A fitted model's guesses for possibly hypothetical materials

We ran ML-r²SCAN+U, with HSE06's ε∞ on HfNi<sub>2</sub>O<sub>6</sub> (C2/m) and found that its static permittivity is 15.8.
When the In<sub>0.5</sub>Al<sub>0.3125</sub>Ga<sub>0.1875</sub>As/InP heterojunction grown on GaAs(001) is calculated with ML-HSE06 + SOC (remark: this method failed a lab check), the electron barrier from the first layer into the second is -0.08 eV.
When R-3m RbNdS<sub>2</sub>(10-14)/P4/nmm BiOF(001) is calculated with ML-r²SCAN+rVV10 with HSE06 band edges (remark: 4f levels left out), the valence offset (film less substrate) is 2.21 eV.
When Mg<sub>2</sub>Pd<sub>3</sub>O<sub>8</sub> (Pmn2<sub>1</sub>) is calculated with ML-r²SCAN+U, the bulk modulus is 135 GPa.
We ran ML-r²SCAN+rVV10 on Sb<sub>2</sub>SiSe<sub>4</sub> (P4<sub>2</sub>/m) (remark: without LO-TO splitting) and found that its top optical phonon is 429 cm-1.
We ran ML-r²SCAN+rVV10 with HSE06 band edges on Fm-3m KF(100)/F-43m TiNiSn(100) and found that its valence offset (film less substrate) is -5.70 eV.
When CrZrTaO<sub>6</sub> (P4<sub>2</sub>nm) is calculated with ML-r²SCAN+U, the hole mass is 7.9 m_e.
When melt-quenched amorphous Y<sub>0.66</sub>Si<sub>0.34</sub>O<sub>1.67</sub> is calculated with ML-r²SCAN+rVV10 (remark: a learned potential made the glass), the density is 4.40 g/cm³.
We ran ML-r²SCAN on Ca<sub>3</sub>Cd<sub>2</sub>As<sub>2</sub>Se<sub>2</sub> (R-3m) and found that its estimated band gap is 1.42 eV.
When Be(0001) on top of β-YF3-structured YF<sub>3</sub>(001) is calculated with ML-r²SCAN+rVV10 with HSE06 band edges, the electron barrier is 4.17 eV.
When Ta5Mo (C2/m) is calculated with ML-r²SCAN, the energy of formation is -0.05 eV/atom.
We ran ML-HSE06 on a (010)-oriented La<sub>2</sub>Te<sub>3</sub> surface (Imm2) (from the bulk band edges) and found that its ionization energy is 5.24 eV.
We ran ML-r²SCAN on a-SiO<sub>2</sub>/a-HfO<sub>2</sub> (oxide layer: 50% Ga + 50% Tm, 3.6×10¹⁴ cations/cm²) (remark: a learned potential made the glass; this method failed a lab check; the HfO2 is largely crystalline) and found that its threshold shift is -0.078 V.
We ran ML-r²SCAN with hybrid band edges on the interface between amorphous Al<sub>0.9</sub>Sc<sub>0.1</sub>O<sub>0.91</sub>N<sub>0.39</sub> and monolayer WS<sub>2</sub> (remark: a learned potential made the glass; this method failed a lab check) and found that its electron barrier is 1.71 eV.
We ran ML-r²SCAN on Fe<sub>12</sub>Ge<sub>9</sub>O<sub>32</sub> (P2/m) and found that its hole mass is 24.2 m_e.
We ran ML-r²SCAN+rVV10 on W<sub>6</sub>H<sub>6</sub>Y<sub>2</sub>S (P2<sub>1</sub>/c) and found that its energy of formation is -0.30 eV/atom.